Crystal, Space group, System, Method, Lattice thermal conductivity [W/(m K)]
Mg28Ga2Te7S24, R3m, at 300 K, ML-r2SCAN+rVV10, 7.2
Cu₂MoO₄, I4₁/a, absolute temperature 300 K, ML-r2SCAN+U, 1.31
Nd₂Zr₂O₅S₂, C2, absolute temperature 300 K, ML-DFT-r2SCAN, 5.8
CuAlZrSe4, Imma, at 300 K, ML-DFT-r2SCAN, 2.41
SnTe2O5, Pbcn, at 300 K, ML-r2SCAN+U, 1.20
Na₂Co₂ZrS₄, C2/m, absolute temperature 300 K, ML-DFT-r2SCAN, 2.43
Na₃MoO₃F₃, R3, absolute temperature 300 K, ML-DFT-r2SCAN, 2.21
Sc₄Ge₂BiSbTe₁₂, R3, absolute temperature 300 K, ML-r2SCAN+rVV10, 1.35
SrYMoNiO₆, P1, absolute temperature 300 K, ML-r2SCAN+U, 3.9
KRb3Ca2Mg6I4O24, P21, at 300 K, ML-DFT-r2SCAN, 2.04
La₃LiSiS₇, P6₃, absolute temperature 300 K, ML-DFT-r2SCAN, 2.46
ordered Mg₀.₅Cd₀.₅O, P4̄m2, absolute temperature 300 K, ML-r2SCAN+rVV10, 22.7
LaCdAsO, P4/nmm, absolute temperature 300 K, ML-DFT-r2SCAN, 4.0
Ba₂MgSb₂, Cmc2₁, absolute temperature 300 K, ML-r2SCAN+rVV10, 1.80
BaNd₂CoS₅, I4/mcm, absolute temperature 300 K, ML-DFT-r2SCAN, 1.54
IrSbS, P213, at 300 K, ML-DFT-r2SCAN, 22.9
LaAgSSe, P4/nbm, absolute temperature 300 K, ML-r2SCAN+rVV10, 1.37
Sr₂LaTaAlN₅, Pm, absolute temperature 300 K, ML-DFT-r2SCAN, 4.6
Li₄Ga₃Ge₃O₁₂Cl, P1̄, absolute temperature 300 K, ML-DFT-r2SCAN, 6.3
Li₅Ti₃MoO₉, P2/m, absolute temperature 300 K, ML-r2SCAN+U, 5.5
CoTh2O5, Cmcm, at 300 K, ML-r2SCAN+U, 4.4
Na₂Li₂TcO₄, Cc, absolute temperature 300 K, ML-DFT-r2SCAN, 3.00
LiSc(TeO₃)₂, R3, absolute temperature 300 K, ML-DFT-r2SCAN, 1.99
Sr₂LuTaO₆, P42₁2, absolute temperature 300 K, ML-DFT-r2SCAN, 2.68